Machine-learning estimates for real and hypothetical materials (not calculations):

Calculations on C2H4O2 (Pna21) with ML-DFT-r2SCAN yield a mean lattice thermal conductivity with one isotope of each element at 300 K by the Boltzmann equation in r2SCAN of 2.9 W/(m K).
Calculations on LiAlW2Si3N8 (Pm) (temperature: 300) with ML-DFT-r2SCAN yield a mean lattice thermal conductivity with one isotope of each element at 300 K by the Boltzmann equation in r2SCAN of 116 W/(m K).
With ML-r2SCAN+D4, we obtain for Ti2W4S9O3 (C2221) (temperature: 300) a mean lattice thermal conductivity with one isotope of each element at 300 K by the Boltzmann equation in r2SCAN of 36 W/(m K).
Calculations on Sr6La2HI5N4 (Cc) (300 K) with ML-DFT-r2SCAN yield an isotopically pure lattice thermal conductivity of 1.0 W/(m K).